Rough figures, taken from calculations and perturbed at random

quartz (silicon dioxide) [P3_221], arsenic–germanium complex (AsSi–GeSi); approximate hybrid DFT (HSE06); trap level Et − Ev (+1/-1) 4.08 eV
HfO2 [Pca21], Sr on Hf's site next to Ta on Hf's site; approximate hybrid DFT (HSE06) (remark: some electrons of Sr_Hf–Ta_Hf(-4) may be the host's own); trap level Et − Ev (-2/-4) 5.37 eV
zinc-blende GaAs [F-43m], B on Ga's site next to Sn on Ga's site; approximate hybrid DFT (HSE06); association energy for (B_Ga–Sn_Ga)^{+1} from B_Ga^{0} + Sn_Ga^{+1} (isolated defects minus complex) 0.17 eV
gallium(III) nitride, indium–phosphorus complex (InGa–PN); approximate hybrid DFT (HSE06); association energy for (In_Ga–P_N)^{0} from In_Ga^{0} + P_N^{0} (isolated defects minus complex) -0.59 eV
β-gallia, fluorine–lithium complex (FO–LiGa); approximate hybrid DFT (HSE06); trap depth Ec − Et (0/-1) 2.95 eV
elemental silicon, boron–lithium complex (B_Si–Li_i); approximate hybrid DFT (HSE06); association energy for (B_Si–Li_i)^{0} from B_Si^{-1} + Li_i^{+1} (isolated defects minus complex) 0.03 eV
rhombohedral LaAlO3 [R-3c], N on O's site next to Si on Al's site; approximate hybrid DFT (HSE06); association energy for (N_O–Si_Al)^{+4} from N_O^{+3} + Si_Al^{+1} (isolated defects minus complex) 0.08 eV
A-type lanthanum(III) oxide, nitrogen–vacancy complex (NO–VLa); approximate hybrid DFT (HSE06); trap depth Ec − Et (-3/-4) 2.3 eV
rhombohedral yttrium oxide fluoride [R-3m], Na_i migration, charge state +1; approximate DFT (r2SCAN); E_mig within the (0 0 1) plane 3.07 eV
indium gallium zinc oxide [P2/m], nitrogen–vacancy complex (NO–VZn), modeled as an ordered alloy; approximate hybrid DFT (HSE06) (remark: N_O–v_Zn(+2) can rearrange into a lower defect; the host may rearrange around N_O–v_Zn(+2); N_O–v_Zn can rearrange into a lower defect; N_O(+4) may not be converged); association energy for (N_O–V_Zn)^{+2} from N_O^{+4} + V_Zn^{-2} (isolated defects minus complex) 4.17 eV
fluorite-type calcium difluoride [Fm-3m], Cu_i migration, charge state +2, unpaired electrons: 1; approximate hybrid DFT (HSE06); migration barrier for 3D percolation 1.88 eV
ordered Hf0.5Zr0.5O2 [Pc], carbon–yttrium complex (CO–YZr), modeled as an ordered alloy; approximate hybrid DFT (HSE06); association energy for (C_O–Y_Zr)^{+2} from C_O^{+3} + Y_Zr^{-1} (isolated defects minus complex) 0.75 eV
monoclinic zirconium oxide, germanium–lanthanum complex (GeZr–LaZr); approximate hybrid DFT (HSE06) (remark: the host may rearrange around La_Zr(+2)); association energy for Fermi level at the host's own trapped hole's level (isolated defects minus complex) 0.6 eV
zinc blende Si0.5Ge0.5, boron–boron complex (BGe–BGe), modeled as an ordered alloy; approximate hybrid DFT (HSE06); association energy for (B_Ge–B_Ge)^{-2} from B_Ge^{-1} + B_Ge^{-1} (isolated defects minus complex) -1.21 eV
BN [F-43m], O on N's site next to Si on B's site; approximate hybrid DFT (HSE06); trap level Et − Ev (+2/0) 3.61 eV
cubic yttrium(III) oxide [Ia-3], zirconium–hydrogen complex (Zr_Y–H_i); approximate hybrid DFT (HSE06); association energy for (Zr_Y–H_i)^{-2} from Zr_Y^{-1} + H_i^{-1} (isolated defects minus complex) -0.3 eV
rutile stannic oxide [P4_2/mnm], oxygen divacancy (VO–VO); approximate hybrid DFT (HSE06) (remark: v_O–v_O(+4) may not be converged); trap depth Ec − Et (+4/+2) 1.39 eV
aluminium nitride, lithium–sulfur complex (LiAl–SN); approximate hybrid DFT (HSE06); association energy for EF at the VBM (isolated defects minus complex) 1.56 eV
4H-carborundum, boron–boron complex (BC–BC); approximate hybrid DFT (HSE06); association energy for (B_C–B_C)^{-1} from B_C^{-1} + B_C^{0} (isolated defects minus complex) 0.53 eV
rutile titania [P4_2/mnm], B_i migration, charge state +3; approximate DFT (r2SCAN); migration energy barrier along the [0 0 1] direction 0.76 eV
wurtzite BeO [P63mc], B on Be's site next to B on Be's site; approximate hybrid DFT (HSE06); trap level Et − Ev (0/-1) 7.29 eV
ordered zinc blende In0.5Ga0.5As [P-4m2], Zr_i migration, charge state +2; approximate DFT (r2SCAN); E_mig within the (0 0 1) plane 1.3 eV
orthorhombic disilicon dinitride oxide [Cmc2_1], As_i migration, charge state -1; approximate hybrid DFT (HSE06); migration energy barrier along the [0 0 1] direction 0.97 eV
wurtzite ZnO [P63mc], F on O's site next to S on O's site; approximate hybrid DFT (HSE06); association energy for neutral pair from neutral constituents (isolated defects minus complex) 0.03 eV
diamond-cubic carbon [Fd-3m], diffusion of carbon-site arsenic via carbon vacancies, charge state -1; approximate DFT (r2SCAN) (remark: r2SCAN's barrier changed by -0.77 eV from the smaller supercell to the larger, so it may not be converged in the cell's size); migration barrier for 3D percolation 8.34 eV
corundum (aluminium oxide), magnesium–vacancy complex (MgAl–VAl); approximate hybrid DFT (HSE06) (remark: Mg_Al–v_Al can rearrange into a lower defect; v_Al can rearrange into a lower defect); association energy for (Mg_Al–V_Al)^{-1} from Mg_Al^{-1} + V_Al^{0} (isolated defects minus complex) 0.87 eV
beta-trisilicon tetranitride, vacancy–oxygen complex (V_Si–O_i); approximate hybrid DFT (HSE06) (remark: v_Si–O_i can rearrange into a lower defect; v_Si can rearrange into a lower defect); association energy for (V_Si–O_i)^{-3} from V_Si^{-2} + O_i^{-1} (isolated defects minus complex) 1.54 eV
bixbyite In2O3 [Ia-3], W on In's site next to Zr on In's site; approximate hybrid DFT (HSE06); association energy for Fermi level at the host's own trapped hole's level (isolated defects minus complex) -0.88 eV
ZnSe [F-43m], K migration by the interstitial mechanism, zinc-blende, charge +1; approximate DFT (r2SCAN); migration barrier for 3D percolation 0.37 eV
tetragonal strontium titanium oxide [I4/mcm], sodium–vacancy complex (NaSr–VO); approximate hybrid DFT (HSE06) (remark: sensitive to the host's soft mode; the perfect host can distort, which the reference lacks); association energy for neutral pair from neutral constituents (isolated defects minus complex) 2.66 eV
zinc blende boron monoarsenide [F-43m], Ti_i migration, charge state +1, unpaired electrons: 3; approximate hybrid DFT (HSE06) (remark: If the spin changes on the way, to 1 unpaired electrons, the barrier in r2SCAN could be as low as 2.75 eV; If the spin changes on the way, to 1 unpaired electrons, the barrier in HSE06 could be as low as 2.76 eV); migration barrier for 3D percolation 2.83 eV